{"compound": "CaFeC₂", "space_group": "Immm", "method": "ML-DFT-r2SCAN", "shear modulus μ [GPa]": 70}
{"compound": "Li₄YZnP₃", "space_group": "R3m", "method": "ML-r²SCAN+rVV10", "shear modulus μ [GPa]": 54}